Approximate values: calculated results with some random noise added.

Next is the N_{O}-Zr_{Al} complex in alpha-Al2O3, where approximate PBE0 puts the acceptor ionization energy (0/-) at about 6.98 eV.
We consider a H_{i} center in theta-Al2O3, for which the approximate PBE0 transition level ε(+/-) measured from the VBM is about 4.8 eV.
For the transition level ε(2+/0) measured from the VBM of the V_{O}-V_{Si} complex in sinoite (Si2N2O) (remark: the host may rearrange around v_O–v_Si(+2); a lower state of v_O–v_Si(+2) may be missing), approximate r2SCAN yields about 0.72 eV.
The value we adopt for the approximate HSE06 transition level ε(0/2-) measured from the VBM of the Li_{Zn}-Li_{Zn} complex in cubic ZnSe is about 0.73 eV.
Entry for the Be_{Al}-V_{As} complex in zinc-blende AlAs (F-43m, #216) (remark: the host may rearrange around Be_Al–v_As(-2)): approximate r2SCAN transition level ε(-/2-) measured from the VBM = 1.20 eV.
Modelling C on N's site next to Ge on Al's site in wurtzite AlN (P63mc) with approximate HSE06, one finds that the transition level ε(+/0) measured from the VBM is about 0.77 eV.
The value we adopt for the approximate PBE0 acceptor ionization energy (0/-) of the Mg_{Si}-K_{i} complex in α-quartz SiO2 is 3.13 eV.
According to approximate r2SCAN, the transition level ε(2-/3-) measured from the VBM for the V_{Ge}-H_{i} complex in zinc-blende SiGe (F-43m, #216, modeled as an ordered alloy) (remark: v_Ge–H_i(-2) can rearrange into a lower defect; v_Ge–H_i(-3) can rearrange into a lower defect; at or just beyond a band edge in HSE06) equals about 1.28 eV.
Approximate HSE06 predicts the transition level ε(2+/+) measured from the VBM for the Pt_{Si}-Sn_{Si} complex in diamond cubic Si (Fd-3m, #227) to be about 0.06 eV.
Method: approximate r2SCAN; property: transition level ε(2+/+) measured from the VBM; structure: the Al_{La}-Hf_{La} complex in hexagonal La2O3 (remark: the host may rearrange around Al_La–Hf_La(+2)); value: -0.31 eV.
